Surrogate-model predictions

Formula  Space group  Case  Theory  Remark  Result
In0.5Ga0.5As, with In and Ga in alternate (001) planes (the real alloy is mostly random)  -  Fe_In-Zr_Ga complex  estimated HSE06  -  fixed-charge binding energy (q = 0) 0.36 eV
monoclinic ZrO2  P21/c  substitutional Nb on the Zr site as a nearest neighbour of the B_Zr substitutional defect  ML-HSE06  shallow levels aren't counted  transition level below conduction band (-2/-3) 0.07 eV
bixbyite In2O3  Ia-3  Mo_In substitution next to phosphorus in place of one oxygen atom  ML-predicted HSE06  -  defect-pair binding energy for Mo_In(+2) + P_O(-1) → Mo_In–P_O(+1) 1.59 eV
zincite (ZnO)  -  vacant O site directly beside Fe on the Zn sublattice  surrogate HSE06  -  charge-neutral pair binding energy 0.15 eV
tetragonal SnO  -  Sr_Sn-Mn_i complex  estimated HSE06  -  neutral-state association energy 0.15 eV
Hf0.5Zr0.5O2 in hafnia's polar orthorhombic form, with Hf and Zr in alternate (001) planes  -  Ag_Zr-N_i complex  estimated HSE06  -  reaction energy gain for Ag_Zr(-1) + N_i(+3) → Ag_Zr–N_i(+2) 2.23 eV
α-quartz SiO2  -  nitrogen substituting for oxygen next to zinc on the silicon site  ML-predicted HSE06  shallow levels aren't counted  E(-2/-3) − E_VBM 5.75 eV
zinc-blende SiGe  -  extra, interstitial N atom beside Sr in place of one Si atom, an ordered alloy  ML-predicted HSE06  -  binding energy for all-neutral constituents 0.83 eV
TiSi2  Fddd  vacancy-assisted Co on Si sites (with V_Si), C54  surrogate r2SCAN  -  diffusion barrier 1.16 eV
tetragonal SrTiO3  -  Al on Sr's site next to B on Ti's site  surrogate HSE06  shallow levels aren't counted  thermodynamic +2/0 level above the valence band 0.6 eV
wurtzite AlN  -  Mg_Al substitution next to a Na atom occupying an Al site  ML-HSE06  shallow levels aren't counted  transition level above valence band (+1/0) 0.35 eV
zinc-blende GaSb  F-43m  Sc on the Ga sublattice next to substitutional W on the Ga site  ML-predicted HSE06  shallow levels aren't counted  0/-1 thermodynamic level below the CBM 0.04 eV